Estimated by a model fitted to DFT

estimated HSE06 hybrid DFT predicts that Li on Hf's site next to Sr on Hf's site in HfO2 (space group Pca21) has a binding energy (positive if they attract) (Li_Hf(0) + Sr_Hf(-2) → Li_Hf–Sr_Hf(-2)) of 1.28 eV.
surrogate HSE06 hybrid DFT gives a pair made of a substitutional nitrogen impurity at the oxygen site and the chromium interstitial (N(O)–Crᵢ) in alpha-Al₂O₃ a binding energy (positive if they attract) (N_O(-1) + Cr_i(+2) → N_O–Cr_i(+1)) of 2.18 eV.
ML-HSE06 hybrid DFT predicts that a pair made of a substitutional silicon atom and the copper interstitial (Si(Ge)–Cuᵢ) in Ge-I has a binding energy (positive if they attract) (between neutral defects) of 0.04 eV.
ML-HSE06 hybrid DFT gives a pair made of a substitutional oxygen impurity at the nitrogen site and a substitutional yttrium impurity at the silicon site (ON–YSi) in β-Si₃N₄ (remark: shallow levels aren't counted) a transition level above valence band (+1/0) of 0.18 eV.
ML-HSE06 hybrid DFT predicts that N on O's site next to interstitial Mn in rutile GeO2 (space group P42/mnm) has a binding energy (positive if they attract) (N_O(-1) + Mn_i(+2) → N_O–Mn_i(+1)) of 1.8 eV.
ML-estimated HSE06 hybrid DFT gives a pair made of a substitutional phosphorus impurity at the oxygen site and a vacant oxygen site (PO–VO) in hexagonal La₂O₃ (space group P-3m1, no. 164) (remark: shallow levels aren't counted) a transition level above valence band (+5/+3) of 2.11 eV.
ML-predicted HSE06 hybrid DFT gives Ba on Ga's site next to Zn on Ga's site in beta-Ga2O3 (space group C2/m) a binding energy (positive if they attract) (Fermi level at mid-gap) of -0.27 eV.
surrogate HSE06 hybrid DFT gives a pair made of a substitutional boron impurity at the gallium site and a substitutional boron impurity at the gallium site (BGa–BGa) in alpha-GaN a binding energy (positive if they attract) (between neutral defects) of -0.05 eV.
ML-HSE06 hybrid DFT predicts that C on O's site next to interstitial F in anatase TiO2 (space group I41/amd) (remark: shallow levels aren't counted) has a transition level above valence band (+1/0) of 3.33 eV.
estimated r2SCAN meta-GGA gives interstitial vanadium diffusion in tetragonal ZrO₂ (q = +5) a migration barrier of 2.57 eV.
ML-predicted HSE06 hybrid DFT predicts that a pair made of arsenic on the boron site and a substitutional lutetium impurity at the boron site (AsB–LuB) in c-BAs has a binding energy (positive if they attract) (As_B(0) + Lu_B(0) → As_B–Lu_B(0)) of 0.1 eV.
ML-estimated HSE06 hybrid DFT predicts that a pair made of a substitutional ruthenium impurity at the germanium site and a vacant silicon site (RuGe–VSi) in zinc blende SiGe (space group F-43m, no. 216) (an ordered alloy) has a binding energy (positive if they attract) (between neutral defects) of 2.5 eV.
surrogate HSE06 hybrid DFT predicts that a pair made of a substitutional lanthanum impurity at the molybdenum site and a substitutional tantalum impurity at the molybdenum site (LaMo–TaMo) in 2H-MoS₂ (space group P6₃/mmc, no. 194) (remark: shallow levels aren't counted) has a transition level above valence band (-1/-2) of 0.8 eV.
ML-estimated HSE06 hybrid DFT gives a pair made of a substitutional nitrogen impurity at the oxygen site and a substitutional zinc impurity at the yttrium site (NO–ZnY) in cubic Y₂O₃ (space group Ia-3, no. 206) a binding energy (positive if they attract) (N_O(+4) + Zn_Y(-1) → N_O–Zn_Y(+3)) of 2.98 eV.
ML-HSE06 hybrid DFT predicts that a pair made of a substitutional silver atom and the chromium interstitial (Ag(Si)–Crᵢ) in c-Si (remark: shallow levels aren't counted) has a transition level above valence band (0/-1) of 0.89 eV.
ML-HSE06 hybrid DFT gives a pair made of a vacant silicon site and the potassium interstitial (Va(Si)–Kᵢ) in low quartz (SiO₂) a binding energy (positive if they attract) (between neutral defects) of 6.55 eV.
estimated HSE06 hybrid DFT gives a pair made of a substitutional indium impurity at the carbon site and a substitutional tellurium impurity at the carbon site (InC–TeC) in 4H-SiC a binding energy (positive if they attract) (between neutral defects) of 1.38 eV.
surrogate HSE06 hybrid DFT predicts that Ti on Ca's site next to interstitial vanadium (V, which isn't a vacancy) in CaF2 (space group Fm-3m) has a binding energy (positive if they attract) (Ti_Ca(-1) + vanadium_i(-1) → Ti_Ca–vanadium_i(-2)) of 0.93 eV.
estimated HSE06 hybrid DFT gives a vacancy of Si next to interstitial Cl in HfSiO4 (space group I41/amd) (remark: shallow levels aren't counted) a transition level below conduction band (+1/0) of 5.43 eV.
ML-estimated HSE06 hybrid DFT gives interstitial H next to interstitial N in C (space group Fd-3m) a binding energy (positive if they attract) (H_i(0) + N_i(0) → H_i–N_i(0)) of 3.65 eV.
estimated HSE06 hybrid DFT predicts that Si on Zn's site next to Zr on Ga's site in InGaZnO4 (space group P2/m) (an ordered alloy) has a binding energy (positive if they attract) (Fermi level at mid-gap) of -0.45 eV.
ML-estimated HSE06 hybrid DFT predicts that a pair made of the cobalt interstitial and the iron interstitial (Coᵢ–Feᵢ) in zinc blende GaP (remark: shallow levels aren't counted) has a transition level above valence band (+1/0) of 1.78 eV.
estimated HSE06 hybrid DFT gives a pair made of a substitutional carbon impurity at the arsenic site and a substitutional potassium impurity at the gallium site (CAs–KGa) in zinc blende GaAs (remark: shallow levels aren't counted) a transition level above valence band (-1/-2) of 0.76 eV.
ML-estimated HSE06 hybrid DFT predicts that a pair made of a substitutional magnesium impurity at the gallium site and a substitutional niobium impurity at the gallium site (MgGa–NbGa) in CuAu-I ordered InGaAs₂ (space group P-4m2, no. 115) (an ordered alloy) (remark: shallow levels aren't counted) has a transition level above valence band (+1/-1) of 0.59 eV.